Estimates, from a fitted model

Columns: ML-estimated index of refraction; ML-estimated rigidity modulus [GPa]; ML-estimated thermal conductivity [W/(m K)]; ML-estimated volume per atom [Å³]
HoGaO3 | 1.98 90 6.7 11.6
Cu1 H12 K2 Mo2 O14 | 1.64 13 1.53 11.0
Cd$_3$Al$_2$(GeO$_4$)$_3$ garnet | 1.90 72 3.79 10.9
Gd1 Ge2 Na1 O6 | 1.79 45 2.89 13.2
F4 H8 Mg1 N2 | 1.41 20 2.83 7.9
Na2 O12 S3 Zn2 | 1.60 30 1.95 11.8
Sr9Yb6Te3Pd2O19 | 2.30 44 2.19 16.6
cubic NH$_4$Mn$_{0.9}$Co$_{0.1}$F$_3$ (Pm$\bar{3}$m) | 1.46 18 1.95 9.1
Al1 As2 Sn1 | 3.68 32 9.0 25
Bi1 Cl1 H4 Na2 O4 | 1.70 14 1.01 13.2
CrH2PbO2F3 | 1.82 24 1.20 11.5
Cr1 O6 S1 | 1.85 12 3.39 14.0
titanium orthosilicate | 2.02 90 6.1 10.8
monoclinic Cs4 Cu1 H8 O22 P6 (P2$_1$/c) | 1.51 13 1.87 14.2
ZnFe$_{0.01}$Ge$_{0.99}$F$_6$ | 1.44 32 4.74 12.1
Ga1 K1 Mo2 O8 | 1.80 20 2.71 16.0